Approximate values from a learned model for possibly hypothetical materials (not first-principles results)

Task: estimate the ML-r2SCAN+rVV10 with HSE06 band edges result for orthorhombic Ag2GeS3 (100) contacted by α-Ga (111) (remark: this method failed a lab check).
Answer: p-type Schottky barrier 1.2 eV

Q: What does ML-r2SCAN give for Sr5Hf2PbBr2N8 in No. 15?
A: The modulus of elasticity is 95 GPa.

Q: What does ML-r2SCAN+rVV10 give for IrSn2N in No. 123 (remark: probably metallic, and in good metals electrons carry most of the heat)?
A: The minimum lattice thermal conductivity is 0.77 W/(m K).

Q: What does ML-r2SCAN shifted to the HSE06 gap give for Sc4Al2O9 in P21/c?
A: The refractive index at 589 nm is 1.9.